Estimates for ideal, clean interfaces

ML-r2SCAN+rVV10 gives Fm-3m Co2MnSn(110) on top of C2/m Nb2Se(001) a work of separation of 1.87 J/m².
ML-r2SCAN+rVV10 gives Fm-3m Ni(111) on top of I-4 Ni3P(101) a work of separation of 3.8 J/m².
ML-r2SCAN+rVV10 predicts that I4/mcm Cr5B3(101) on top of Pm-3m ScRh3(110) has a work of separation of 5.38 J/m².
ML-r2SCAN+rVV10 gives P63mc CdBr2(0001) on top of P6/mmm Li3N(10-10) a work of separation of 0.34 J/m².
ML-r2SCAN+rVV10 predicts that Fm-3m ZrB12(100) on top of Pca21 HfO2(100) (remark: this method failed a lab check: work of separation) has a work of separation of 2.28 J/m².
ML-r2SCAN+rVV10 predicts that Pm-3m Ti3AlC(100) on R-3c InF3(11-20) (remark: this method failed a lab check: work of separation) has a work of separation of 2.35 J/m².
ML-r2SCAN+rVV10 gives Im-3m Na(100) on P63/mmc Os(0001) a work of separation of 1.7 J/m².
ML-r2SCAN+rVV10 gives Fm-3m TaN(100) on top of Pm-3m SrMg(110) a work of separation of 1.54 J/m².
ML-r2SCAN+rVV10 gives P63/mcm Hf5Al3N(0001) on top of Fm-3m CaF2(111) (remark: this method failed a lab check: work of separation) a work of separation of 1.15 J/m².
ML-r2SCAN+rVV10 gives Im-3m Mo(110) on top of Cmcm SrSn(001) a work of separation of 2.07 J/m².
ML-r2SCAN+rVV10 predicts that Pm-3m Pd3Sn(111) on top of P6/mmm LaZn5(11-21) has a work of separation of 2.69 J/m².
ML-r2SCAN+rVV10 predicts that C2/m Nb6C5(110) on top of Cmcm Nb2B3(010) has a work of separation of 3.51 J/m².